# Properties predicted by machine learning for materials that may not exist (not simulated directly)

[ML-DFT-r2SCAN] AgY/a-ZrO2 (remark: a learned potential made the glass; this method failed a lab check): effective work function (EWF) = 3.6 eV
[ML-DFT-r2SCAN] crystalline NbTiN2/a-HfSiO4, with 2 O/nm² at the interface (remark: a learned potential made the glass; this method failed a lab check): effective work function (EWF) = 4.8 eV
[ML-DFT-r2SCAN] TiGa/a-ZrO2 (remark: a learned potential made the glass; this method failed a lab check): effective work function (EWF) = 3.9 eV
[ML-DFT-r2SCAN] Ni3Ta/a-Al2O3, with 7 O/nm² at the interface (remark: a learned potential made the glass; this method failed a lab check): effective work function (EWF) = 5.0 eV
[ML-DFT-r2SCAN] V3Ca/a-Al2O3 (remark: a learned potential made the glass; this method failed a lab check): effective work function (EWF) = 3.3 eV
[ML-DFT-r2SCAN] Pt3Ta/a-Al2O3, with 7 O/nm² at the interface (remark: a learned potential made the glass; this method failed a lab check): effective work function (EWF) = 5.9 eV
[ML-DFT-r2SCAN] Ca3Ag/a-SiO2 (remark: a learned potential made the glass; this method failed a lab check): effective work function (EWF) = 3.0 eV
[ML-DFT-r2SCAN] crystalline Mo3Ni on amorphous ZrO2 (remark: a learned potential made the glass; this method failed a lab check): effective work function (EWF) = 4.0 eV